Values estimated by a neural network for materials that may not exist

| Crystal | Symmetry | Method | Hole mass (in the ab plane) [m_e] |
|---|---|---|---|
| ordered Cs₀.₂₅Rb₁.₇₅S | P4/n, no. 85 | ML-r²SCAN | 7.3 |
| BaAl₂Se₄ | P4̄2m, no. 111 | ML-r²SCAN+rVV10 | 1.02 |